Machine-learning estimates (not simulated directly)

[ML-DFT (r2SCAN)] ordered Rb0.25Cs0.75H (#19): hole effective mass m_p* = 1.6 m0
[ML-DFT (r2SCAN)] largely disordered CaZr/SiO2 (remark: a learned potential made the glass; this method failed a lab check): effective workfunction Φ_eff = 3.0 eV
[ML-r2SCAN with HSE06 band edges] SrLi4YAgS7 (#148), v_Ag (remark: further charges may be stable): (0/-1) level relative to the valence band maximum = 0.5 eV
[ML-r2SCAN+rVV10] amorphous Al0.8Sc0.2Ox (remark: a learned potential made the glass): energy of formation = -3.3 eV per atom
[ML-r2SCAN+rVV10] amorphous S0.57Ge0.26Ag0.17 (remark: a learned potential made the glass): energy of formation = -0.2 eV per atom
[an ML model of the study of adsorption in HSE06+D4 (starting from r2SCAN's structures)] Zr2TaMoC4 (R-3m), (01-114) surface: E_ads of OH (HSE06+D4) = -0.9 eV
[ML-DFT (r2SCAN)] TiNbFe10P12 (#12): plasma energy ħω_p = 1.6 eV
[ML-hybrid DFT (HSE06)] ScOF3 (#8): optical dielectric constant = 2.2
[ML-r2SCAN+rVV10, from the Fermi surface] Si5SbTe4 (I4/m): directionally averaged Drude plasma energy = 4.7 eV
[ML-DFT (r2SCAN)] La3YO6(10-11) surface (#148), from the bulk band edges: IP = 4.6 eV
[ML-r2SCAN+rVV10 with HSE06 band edges] AgMg(110) on TiO2-ended SrTiO3(001) (cubic perovskite structure): n-type Schottky barrier height = 0.1 eV
[ML-HSE06 + spin-orbit coupling] GaAs–Al0.5625Ga0.4375As0.8125P0.1875 heterointerface (substrate: GaAs(110)) (remark: this method failed a lab check): conduction band offset of Al0.5625Ga0.4375As0.8125P0.1875 with respect to GaAs = 0.3 eV
[ML-DFT (r2SCAN)] (Sc,W)O_x-inserted amorphous SiO2/HfO2 (inserted cations: 75% Sc, 25% W) (remark: a learned potential made the glass; this method failed a lab check; the HfO2 is largely crystalline): threshold voltage shift ΔV_th = -0.12 V
[ML-DFT (r2SCAN)] Sc4C2SCl (#166): shear modulus G = 79 GPa
[ML-r2SCAN+rVV10] amorphous Si0.35Li0.31Al0.25B0.09O1.37 (remark: a learned potential made the glass): mass density ρ_m = 2.4 g/cm3
[ML-r2SCAN with HSE06's shift] amorphous Ti0.43Hf0.36La0.21O1.9 (remark: a learned potential made the glass; this method failed a lab check): predicted Tauc bandgap E_g = 4.4 eV
[ML-hybrid DFT (HSE06)] Be2TeSe (R3m), interstitial H (remark: further charges may be stable): (+1/0) level relative to the valence band maximum = 0.6 eV
[ML-DFT (r2SCAN)] ZrPt/Al2O3, with 7 O/nm² at the interface (remark: a learned potential made the glass): work of separation W_sep without relaxation = 3.2 J/m^2
[ML-DFT (r2SCAN)] EuRh2O6 (#162), neutral v_O, O-rich growth conditions: formation enthalpy = 2.2 eV
[ML-DFT (r2SCAN)] magnesium fluoride (MgF2) (#137): average electron effective mass = 0.5 m0
[ML-DFT (r2SCAN)] IrRu(114) surface (#74): work function = 5.2 eV
[ML-r2SCAN+rVV10, without spin-orbit coupling, over all directions] Al2HfO5 (#55): average electron effective mass = 1.0 m0
[ML-r2SCAN+U] Sc2Rh3O5 (P4nc): predicted E_gap = 0.0 eV
[ML-DFT (r2SCAN)] MgCdO2 (Pmmn): average electron effective mass = 0.27 m0